Machine-learning estimates, not calculations

Crystal & Functional & Work of separation [J/m²] \\
\hline
P4mm BaTiO3(110) on Cmcm AgCuS(110) & ML-estimated r2SCAN+rVV10 & 0.68 \\
I4/mmm Y2BiO2(001) on P6/mmm ThIr5(10-10) & ML-estimated r2SCAN+rVV10 & 3.67 \\